Surrogate-model predictions

Formula & Theory & Remark & Result \\
\hline
ZrRu(100) with a Zr9S2(001) overlayer & ML-predicted r²SCAN+rVV10 & - & separation work 4.7 J/m2 \\
P63/mmc Ti2GaN(0001) on Fm-3m TiC(100) & ML-predicted r²SCAN+rVV10 & - & separation work 4.3 J/m2 \\
I41/a SrMoO4(001) on Pnma NdScO3(100) & ML-predicted r²SCAN+rVV10 & - & separation work 1.3 J/m2 \\
BiO2(100) with a BaAg5(11-21) overlayer & ML-predicted r²SCAN+rVV10 & this method failed a lab check: work of separation & separation work 1.7 J/m2 \\
Ti(0001)/Y-ended YB2(11−21) (aluminium diboride type) interface & ML-predicted r²SCAN+rVV10 & this method has passed no lab check, and failed one on pairs that react & ideal work of separation (W_sep) 2.6 J/m2 \\
Fm-3m Mg2Sn(111) on P-421m BaS3(101) & ML-predicted r²SCAN+rVV10 & - & separation work 0.8 J/m2 \\
GaS(0001) with a Be(0001) overlayer & ML-predicted r²SCAN+rVV10 & this method failed a lab check: work of separation & separation work 0.2 J/m2 \\
BaZnOS(110) with a PtTe(0001) overlayer & ML-predicted r²SCAN+rVV10 & this method failed a lab check: work of separation & separation work 0.6 J/m2 \\
Cs2S(001) with a Cu3Sn(001) overlayer & ML-predicted r²SCAN+rVV10 & this method failed a lab check: work of separation & separation work 0.7 J/m2 \\
CrN(100) with a Cd(10-10) overlayer & ML-predicted r²SCAN+rVV10 & this method failed a lab check: work of separation & separation work 1 J/m2 \\
Sr(001) on V-ended SrVO3(001) (cubic perovskite structure) & ML-predicted r²SCAN+rVV10 & this method has passed no lab check, and failed one on pairs that react & ideal work of separation (W_sep) 2.5 J/m2 \\
Ti2O3(0001) with a TbTe(100) overlayer & ML-predicted r²SCAN+rVV10 & - & separation work 1.5 J/m2 \\
I4/mmm TiH2(112) on Fm-3m LaTe(100) & ML-predicted r²SCAN+rVV10 & - & separation work 1.4 J/m2 \\
ZnF2(100) with a ZnSb2O6(100) overlayer & ML-predicted r²SCAN+rVV10 & - & separation work 2.2 J/m2 \\
BiFeO3(11-20) with a SrNb2O6(010) overlayer & ML-predicted r²SCAN+rVV10 & - & separation work 1.7 J/m2 \\
Ta2Ni(110) with a Li(100) overlayer & ML-predicted r²SCAN+rVV10 & - & separation work 2.5 J/m2 \\